Within ML-r²SCAN+rVV10 with HSE06 band edges, a Cu₃Au(111) contact to BiOBr monolayer (remark: this method failed a lab check) is found to have an n-type Schottky barrier height of -0.33 eV.
Within ML-r2SCAN meta-GGA, the Ni₃Ge/O-terminated diamond(110) interface is found to have an interfacial energy γ of 1.28 J m⁻².
AuPt₂Sr₂ [Cmce] was studied in ML-r2SCAN meta-GGA, where its unscreened plasma frequency equals 3.32 eV.
Within ML-r2SCAN meta-GGA, Co₅Mn₂ [P4/mbm] is found to have an unscreened plasma frequency of 4.83 eV.